Surrogate-model predictions

Crystal; Space group; Case; Functional; Remark; Result
3C-SiC; -; Fe_Si–Te_Si pair; surrogate DFT-HSE06; -; Eb (positive = bound) for neutral defects 0.13 eV
α-Al2O3; R-3c, #167; Cu_i–Cu_i pair; ML-predicted DFT-HSE06; shallow levels aren't counted; (5+/4+) CTL above the VBM 0.22 eV
monoclinic HfO2; P21/c; I on O's site next to a vacancy of O; estimated DFT-HSE06; shallow levels aren't counted; (1+/1-) CTL above the VBM 4.87 eV
monoclinic ZrO2; P21/c; P on O's site next to Si on Zr's site; ML-estimated DFT-HSE06; shallow levels aren't counted; (7+/5+) CTL above the VBM 1.23 eV
wurtzite GaN; P63mc, #186; Se_N–Si_N pair; surrogate DFT-HSE06; -; Eb (positive = bound) for n-type limit, EF = Ec 0.47 eV
Si; Fd-3m; vanadium migration by the interstitial mechanism, diamond-cubic, charge -1; surrogate DFT-r2SCAN; -; migration barrier 1.42 eV
CaF2; Fm-3m, #225; interstitial Au diffusion, fluorite-type, q=+3; surrogate DFT-r2SCAN; -; migration barrier 2.23 eV
SiO2; P3221, #154; interstitial Y diffusion, α-quartz, q=+3; ML-estimated DFT-r2SCAN; -; migration barrier 0.56 eV
GaAs; F-43m, #216; interstitial Ta diffusion, zinc-blende, q=+2; estimated DFT-HSE06; -; migration barrier 1.98 eV
C; Fd-3m; Ag migration by the interstitial mechanism, diamond-cubic, charge 0; ML-estimated DFT-r2SCAN; -; migration barrier 2.05 eV
tetragonal GeO2; -; Li_Ge–v_O pair; ML-DFT-HSE06; -; Eb (positive = bound) for neutral defects 5.73 eV